Estimated by a model fitted to DFT

compound	case	theory	binding energy for I_O(+3) + Cu_i(+3) → I_O–Cu_i(+6) [eV]
monoclinic HfO2	nearest-neighbor pair of a Cu interstitial and I substituting for O	estimated HSE06	-1.21